These calculated values have been blurred a little, so none is exact.

The approximate HSE06 prediction for the metastable (1-/2-) double acceptor level above the valence band of Ca on Zr's site next to interstitial F in monoclinic ZrO2 (P21/c) (remark: Ca_Zr–F_i(-1) can rearrange into a lower defect; the host may rearrange around Ca_Zr–F_i(-1); Ca_Zr–F_i can rearrange into a lower defect) is 2.72 eV.
What does approximate HSE06 give for the metastable (1+/0) donor level above the valence band of an O-site vacancy complexed with an interstitial H atom (V_O–H_i) in tetragonal ZrSiO4 (zirconium silicate) (I4_1/amd) (remark: the atom fills the vacancy)? 5.75 eV.
What does approximate r2SCAN give for the metastable (1+/0) donor level above the valence band of a Be atom occupying a Ga lattice site complexed with a Mg atom occupying a Ga lattice site (Be_Ga–Mg_Ga) in α-gallium nitride (remark: the host may rearrange around Be_Ga–Mg_Ga(+1))? about -0.92 eV.
The approximate HSE06 functional places the metastable (2+/1+) double donor level above the valence band for As on Si's site next to interstitial Cl in diamond cubic Si (Fd-3m) at 1.22 eV.
With the approximate HSE06 functional, the metastable (2+/1+) double donor level above the valence band for a C atom occupying a Ga lattice site complexed with a F atom occupying a N lattice site (C_Ga–F_N) in hexagonal gallium nitride works out to 3.1 eV.
For Al on Hf's site next to Y on Zr's site in HfZrO4 (Pc, an ordered alloy), approximate HSE06 gives the metastable (1-/2-) double acceptor level above the valence band as 1.3 eV.
With exchange and correlation described by approximate HSE06, the metastable (6+/5+) transition level above the valence band for a N atom occupying an O lattice site complexed with an Y atom occupying a Zr lattice site (N_O–Y_Zr) in m-zirconia (remark: N_O–Y_Zr(+6) has rearranged away from the named sites; the host may rearrange around N_O–Y_Zr(+6); N_O–Y_Zr(+6) may not be converged) is about 0.9 eV.
Within approximate HSE06, the metastable (5+/4+) transition level above the valence band for a N atom occupying an O lattice site complexed with a Ti atom occupying a Hf lattice site (N_O–Ti_Hf) in monoclinic ordered Hf0.5Zr0.5O2 (Pc, long-range-ordered alloy) (remark: the host may rearrange around N_O–Ti_Hf(+5)) comes to about 1.9 eV.
The metastable (2-/3-) triple acceptor level above the valence band for a Ca atom occupying a Hf lattice site complexed with an In atom occupying a Hf lattice site (Ca_Hf–In_Hf) in m-hafnium oxide, according to approximate HSE06, is about 1.27 eV.
The metastable (1+/0) donor level above the valence band for a Si atom occupying a Zr lattice site complexed with an O-site vacancy (Si_Zr–V_O) in m-zirconia, according to approximate HSE06, is about 3.74 eV.
Modelling Si on Y's site next to Si on Y's site in cubic Y2O3 (Ia-3) with approximate r2SCAN, one finds that the metastable (2+/1+) double donor level above the valence band is about 3.6 eV.
